Rough figures, taken from calculations and perturbed at random.

The transition level above valence band (+2/+1) that approximate PBE0 assigns to Ti substituting for Hf neighboring Sc substituting for Hf in m-hafnium oxide (remark: the host may rearrange around Sc_Hf–Ti_Hf(+1)) is 0.67 eV.
Approximate DFT (r2SCAN) transition level above valence band (-1/-2) for a vacancy of B next to a vacancy of N in BN (F-43m): about 2.6 eV.
If you need the transition level above valence band (+1/0) for antisite Zn on the Ga sublattice neighboring Hf substituting for In in monoclinic IGZO (P2/m, ordered alloy), approximate DFT (r2SCAN) gives about -0.3 eV.
[approximate hybrid DFT (HSE06)] The transition level above valence band (0/-1) for Si substituting for Zr neighboring La substituting for Zr in baddeleyite (zirconia) is about 1.74 eV.
Q: What is the approximate PBE0 transition level above valence band (0/-1) for C on O's site next to Zr on Al's site in alpha-Al2O3 (R-3c)? A: about 4.68 eV.
For substitutional P neighboring substitutional As in alpha-germanium, the transition level above valence band (+1/0) expected from approximate DFT (r2SCAN) is 0.4 eV.
The approximate hybrid DFT (HSE06) prediction for the transition level above valence band (+1/-3) of a Ti-site vacancy neighboring La substituting for Sr in antiferrodistortive strontium titanate (remark: sensitive to the host's soft mode; the perfect host can distort, which the reference lacks; the host may rearrange around La_Sr–v_Ti(+1); La_Sr–v_Ti can rearrange into a lower defect) is 1.02 eV.
The table lists the approximate DFT (r2SCAN) transition level above valence band (+2/0) for an As-site vacancy neighboring Se substituting for As in zinc blende gallium arsenide (remark: the host may rearrange around Se_As–v_As(0); Se_As–v_As can rearrange into a lower defect) as 0.00 eV.
The short answer is that the approximate PBE0 transition level above valence band (-1/-2) for Sr on Zr's site next to a vacancy of O in monoclinic ZrO2 (P21/c) is 5.04 eV.
With approximate PBE0, the transition level above valence band (-2/-4) for Sr substituting for Hf neighboring Sr substituting for Hf in monoclinic HZO (Pc, ordered alloy) (remark: Sr_Hf–Sr_Hf(-4) can rearrange into a lower defect) is 1.35 eV.
With the approximate DFT (r2SCAN) functional, the transition level above valence band (+1/0) for a Zn-site vacancy in wurtzite zinc oxide (P6₃mc) works out to -0.43 eV.
